HfRhAl4 (space group Cmcm) by ML-DFT (r2SCAN) => VLT (10 nm film) 17.5 %
CoGe₂GaSe₄ (space group I4̄2m, no. 121), for T = 300 K by ML-r2SCAN+rVV10 => heat-capacity-weighted relative anharmonic linewidth (% of phonon frequency) 1.25
Ag2CdGeTeS3 (space group Cm) by ML-hybrid DFT (HSE06) => estimated E_g^SOC 1.08 eV
R-3m CuGaO2(01-12) on R3m ZrCl2(0001), fit 2 by ML-r2SCAN+rVV10 => d_min (film–substrate) 3.02 Å
In₅Sn₂Bi₁₅Pb₇ (space group R3m, no. 160) by ML-optB86b-vdW => crystallographic density D_x 9.3 g/cc
RhPb₂/H-terminated diamond(111) interface by ML-r2SCAN with HSE06 band edges (remark: this method failed a lab check) => Schottky barrier height for holes 0.60 eV
ScIn₂TaO₆ (space group P312, no. 149) by ML-r2SCAN shifted to the HSE06 gap => direct optical absorption onset E_onset at 10 μm⁻¹ 3.68 eV
In0.25Al0.5Ga0.25N/Mg0.25Zn0.75O on GaN(10−10) by ML-HSE06 with spin–orbit coupling => estimated energy gap of In₀.₂₅Al₀.₅Ga₀.₂₅N 3.10 eV
LiAlGe(100) [F4̄3m]/InP(110) [F4̄3m] stack by ML-r2SCAN+rVV10 with HSE06 band edges => conduction-band edge of LiAlGe above that of InP 0.18 eV
CTa₄Mn₃ (space group Pmmm, no. 47) by ML-DFT (r2SCAN) => d ln M/d ln V 7.30
Mg14ZnIn (space group P4/mmm) by ML-DFT (r2SCAN) => vibrational Helmholtz energy A_vib at 200 K 8.9 meV/atom
SrMgAlSn₂ (space group I4̄m2, no. 119) by ML-DFT (r2SCAN) => optical absorption per unit volume of a small spherical particle in water between 400 and 700 nm 11.0 μm²/μm³
Tm₃ScInS₇ (space group Fmm2, no. 42) by ML-DFT (r2SCAN) => Young's modulus of elasticity 99 GPa
LiCdPSe₄ (space group I4̄, no. 82) by ML-r2SCAN+rVV10 shifted to the HSE06 gap => direct optical absorption onset E_onset at 1 μm⁻¹ 3.19 eV
Co3B2Os3 (space group P-6m2) by ML-DFT (r2SCAN) => elastic modulus c44 156.4 GPa
C₄₁H₃₅FeNP₂ (space group P1, no. 1) by ML-r2SCAN+rVV10 => average sound velocity 2.18 km s⁻¹